# Surrogate-model predictions for real and hypothetical materials (not calculations)

Within ML-r²SCAN+rVV10, amorphous Zn36Ca27Rh26Zr11 oxide (remark: a learned potential made the glass) is found to have a density of 4.99 g/cm³.
a-Al₀.₅₁Si₀.₄₉O₁.₃₃₅N₀.₂₇₃ was studied in ML-r²SCAN+rVV10 (remark: a learned potential made the glass), where its density equals 2.81 g/cm³.
amorphous 63.9ZnO-31.3Ga₂O₃-4.8Ta₂O₅ (mol%) was studied in ML-r²SCAN+rVV10 (remark: a learned potential made the glass), where its density equals 5.68 g/cm³.
a-Ag₂₅Si₂₅S₅₀ was studied in ML-r²SCAN+rVV10 (remark: a learned potential made the glass), where its density equals 3.89 g/cm³.
amorphous 53.4P₂O₅-19La₂O₃-27.6GeO₂ (mol%) was studied in ML-r²SCAN+rVV10 (remark: a learned potential made the glass), where its density equals 3.60 g/cm³.
Within ML-r²SCAN+rVV10, amorphous 73.5In₂O₃-15.7Al₂O₃-6.9Ga₂O₃-3.9ZnO (mol%) (remark: a learned potential made the glass) is found to have a density of 6.26 g/cm³.
a-Ta₀.₆₉Al₀.₃₁O₁.₃₅₈N₀.₅₅₅ was studied in ML-r²SCAN+rVV10 (remark: a learned potential made the glass), where its density equals 7.39 g/cm³.
Within ML-r2SCAN, Fe₅₉B₃₀Co₁₁ metallic glass (remark: a learned potential made the glass) is found to have a density of 7.30 g/cm³.
Within ML-r²SCAN+rVV10, amorphous Si54Nb34Mg12 oxide (remark: a learned potential made the glass) is found to have a density of 3.12 g/cm³.
Within ML-r²SCAN+rVV10, a-Ge₀.₇₃W₀.₂₇O₀.₉₀₈N₀.₉₀₈ (remark: a learned potential made the glass) is found to have a density of 5.48 g/cm³.
Within ML-r2SCAN, Fe₅₅Co₂₀Mo₂₅ metallic glass (remark: a learned potential made the glass) is found to have a density of 8.70 g/cm³.
Within ML-r2SCAN, amorphous Al89Sc11 (remark: a learned potential made the glass) is found to have a density of 3.41 g/cm³.
Within ML-r²SCAN+rVV10, amorphous 83.7HfO₂-13.4Ta₂O₅-2.9Y₂O₃ (mol%) (remark: a learned potential made the glass) is found to have a density of 8.97 g/cm³.
a-Hf₀.₄Al₀.₄B₀.₂O₁.₄₁₁N₀.₁₉₂ was studied in ML-r²SCAN+rVV10 (remark: a learned potential made the glass), where its density equals 6.09 g/cm³.
Within ML-r²SCAN+rVV10, amorphous 52.7Nb₂O₅-47.3GeO₂ (mol%) (remark: a learned potential made the glass) is found to have a density of 3.98 g/cm³.
amorphous W94Zr6 oxide was studied in ML-r²SCAN+rVV10 (remark: a learned potential made the glass), where its density equals 5.35 g/cm³.
amorphous 52.8SiO₂-34.8CaO-12.4B₂O₃ (mol%) was studied in ML-r²SCAN+rVV10 (remark: a learned potential made the glass), where its density equals 2.55 g/cm³.
a-Sc₁₉Ag₂₃Te₅₈ was studied in ML-r²SCAN+rVV10 (remark: a learned potential made the glass), where its density equals 6.15 g/cm³.
a-Ge₀.₈₇Li₀.₁₃O₁.₃₈₁N₀.₂₈₃ was studied in ML-r²SCAN+rVV10 (remark: a learned potential made the glass), where its density equals 4.10 g/cm³.
Fe₅₂B₁₇Nb₂₀Zr₁₁ metallic glass was studied in ML-r2SCAN (remark: a learned potential made the glass), where its density equals 7.50 g/cm³.
amorphous Si43Y34Al17Zn6 oxide was studied in ML-r²SCAN+rVV10 (remark: a learned potential made the glass), where its density equals 3.69 g/cm³.
Within ML-r²SCAN+rVV10, amorphous Ta39Cr35Hf26 oxide (remark: a learned potential made the glass) is found to have a density of 6.72 g/cm³.
Ta₈₇P₆Si₇ metallic glass was studied in ML-r2SCAN (remark: a learned potential made the glass), where its density equals 15.17 g/cm³.
Within ML-r²SCAN+rVV10, a-Zr₀.₅₉Si₀.₄₁O₀.₈₉₈N₀.₇₃₅ (remark: a learned potential made the glass) is found to have a density of 4.56 g/cm³.
amorphous 51.5ZnO-22.7Al₂O₃-25.8SiO₂ (mol%) was studied in ML-r²SCAN+rVV10 (remark: a learned potential made the glass), where its density equals 3.77 g/cm³.
Within ML-r2SCAN, amorphous Zr75Ta20Fe5 (remark: a learned potential made the glass) is found to have a density of 8.26 g/cm³.
Within ML-r²SCAN+rVV10, amorphous 60Al₂O₃-28.8HfO₂-11.2SiO₂ (mol%) (remark: a learned potential made the glass) is found to have a density of 4.56 g/cm³.
Within ML-r²SCAN+rVV10, amorphous Ge14Sn64Te22 (remark: a learned potential made the glass) is found to have a density of 5.92 g/cm³.
Within ML-r²SCAN+rVV10, amorphous Al62W28Ti10 oxide (remark: a learned potential made the glass) is found to have a density of 4.52 g/cm³.
amorphous Ba47Hf29Sr24 oxynitride with 54% N was studied in ML-r²SCAN+rVV10 (remark: a learned potential made the glass), where its density equals 6.03 g/cm³.
Os₇₆Ta₁₁B₁₃ metallic glass was studied in ML-r2SCAN (remark: a learned potential made the glass), where its density equals 15.91 g/cm³.
Within ML-r2SCAN, amorphous Co80Nb12Fe8 (remark: a learned potential made the glass) is found to have a density of 8.82 g/cm³.